Surrogate-model predictions

{"formula": "3C-SiC", "case": "N substituting for Si directly beside substitutional B on the Si site", "xc": "ML-HSE06", "binding energy evaluated at the conduction band's bottom [eV]": 0.46}
{"formula": "anatase TiO2", "case": "Ca on Ti's site next to Sn on Ti's site", "xc": "estimated HSE06", "remark": "shallow levels aren't counted", "location of ε(+1/0) above the valence band edge [eV]": 0.77}
{"formula": "silicon", "case": "Cr interstitial beside Bi substituting for Si", "xc": "estimated HSE06", "remark": "shallow levels aren't counted", "thermodynamic +2/+1 level above the valence band [eV]": 0.53}
{"formula": "zinc-blende SiGe", "case": "Nb substituting for Ge next to substitutional O on the Ge site, an ordered alloy", "xc": "ML-predicted HSE06", "energy lowering upon pairing, Nb_Ge(0) + O_Ge(-1) → Nb_Ge–O_Ge(-1) [eV]": 1.2}
{"formula": "wurtzite AlN", "case": "interstitial C next to interstitial Li", "xc": "ML-predicted HSE06", "reaction energy gain for C_i(+2) + Li_i(+1) → C_i–Li_i(+3) [eV]": -0.66}
{"formula": "2H-WSe2", "case": "complex of a Mg_W substitution and a Na atom occupying a W site", "xc": "surrogate HSE06", "fixed-charge binding energy for Mg_W(0) + Na_W(-1) → Mg_W–Na_W(-1) [eV]": 1.9}
{"formula": "bixbyite In2O3", "sg": "Ia-3", "case": "nickel interstitial beside a nitrogen atom occupying an oxygen site", "xc": "surrogate HSE06", "remark": "shallow levels aren't counted", "position of the +6/+5 level above the VBM [eV]": 0.4}
{"formula": "polar orthorhombic HfO2", "case": "N on interstitial sites in charge state -3", "xc": "ML-estimated r2SCAN", "activation energy for migration [eV]": 1.28}
{"formula": "θ-Al2O3", "sg": "C2/m", "case": "Sb substituting for Al paired with W substituting for Al at nearest-neighbour distance", "xc": "estimated HSE06", "binding energy (positive if they attract) (Fermi level at the valence band's top) [eV]": -2.62}
{"formula": "rhombohedral LaAlO3", "case": "Ti replacing a La atom beside substitutional Cd on the La sublattice", "xc": "surrogate HSE06", "reaction energy gain for Cd_La(-1) + Ti_La(+1) → Cd_La–Ti_La(0) [eV]": 0.37}
{"formula": "wurtzite GaN", "sg": "P63mc", "case": "Li on Ga's site next to interstitial O", "xc": "ML-HSE06", "reaction energy gain for Li_Ga(-1) + O_i(0) → Li_Ga–O_i(-1) [eV]": 1.49}
{"formula": "zircon, ZrSiO4", "case": "Fe_Si-Nb_Zr complex", "xc": "ML-predicted HSE06", "charge-neutral pair binding energy [eV]": 2.86}
{"formula": "monoclinic ZrO2", "case": "nearest-neighbour pair of Nb at a site normally held by Zr and a single B atom replacing Zr", "xc": "ML-estimated HSE06", "remark": "shallow levels aren't counted", "transition level above valence band (+3/+2) [eV]": 0.3}
{"formula": "sinoite (Si2N2O)", "case": "complex of substitutional Si on the O site and substitutional Ca on the Si site at nearest-neighbour separation", "xc": "ML-estimated HSE06", "remark": "shallow levels aren't counted", "thermodynamic -3/-4 level above the valence band [eV]": 4.94}
{"formula": "zinc-blende GaAs", "case": "complex of substitutional arsenic on the gallium sublattice and a beryllium atom occupying a gallium site", "xc": "ML-HSE06", "binding energy for As_Ga(+1) + Be_Ga(-1) → As_Ga–Be_Ga(0) [eV]": 0.3}
{"formula": "alpha-quartz GeO2", "sg": "P3121", "case": "Al on Ge's site next to Sc on Ge's site", "xc": "ML-HSE06", "remark": "shallow levels aren't counted", "+1/0 ionization level above the VBM [eV]": 1.16}
{"formula": "α-quartz SiO2", "case": "Te at a site normally held by O paired with one Mg atom in place of a host Si atom at nearest-neighbour distance", "xc": "estimated HSE06", "binding energy at E_F = the valence band's top [eV]": 6.85}
{"formula": "Hf0.5Zr0.5O2 in hafnia's polar orthorhombic form, with Hf and Zr in alternate (001) planes", "case": "Li on the Zr sublattice as a nearest neighbour of the O_i defect", "xc": "ML-estimated HSE06", "binding energy associated with Li_Zr(0) + O_i(0) → Li_Zr–O_i(0) [eV]": 1.77}
{"formula": "InGaZnO4", "sg": "P2/m", "case": "B on Zn's site next to a vacancy of In, an ordered alloy", "xc": "ML-estimated HSE06", "remark": "shallow levels aren't counted", "energy of the +1/-1 transition above the valence band top [eV]": 1.07}
{"formula": "hafnon (HfSiO4)", "case": "beryllium replacing a hafnium atom paired with a F_i interstitial", "xc": "ML-estimated HSE06", "reaction energy gain for Be_Hf(-2) + F_i(-1) → Be_Hf–F_i(-3) [eV]": -0.66}
{"formula": "hexagonal BN", "case": "nearest-neighbor pair of Se substituting for N and substitutional S on the N sublattice", "xc": "surrogate HSE06", "remark": "shallow levels aren't counted", "transition level above valence band (+2/+1) [eV]": 3.69}
{"formula": "C", "sg": "Fd-3m", "case": "S on C's site next to interstitial F", "xc": "ML-estimated HSE06", "binding energy (positive if they attract) (S_C(+1) + F_i(-1) → S_C–F_i(0)) [eV]": 1.83}
{"formula": "monoclinic Ga2O3", "case": "Cl atom at an interstitial site beside a Mo atom occupying a Ga site", "xc": "ML-estimated HSE06", "binding energy of the neutral pair [eV]": 0.71}
{"formula": "wurtzite BeO", "case": "Hf on Be's site next to interstitial Fe", "xc": "estimated HSE06", "remark": "shallow levels aren't counted", "E(+4/+3) − E_VBM [eV]": 2.51}